A fitted model's guesses for known or invented materials (not first-principles results):

orthorhombic Ga2 Rh1 Y1 [Cmcm], neutral Y vacancy (V_Y), Y-rich by ML-r²SCAN => E_form 3.49 eV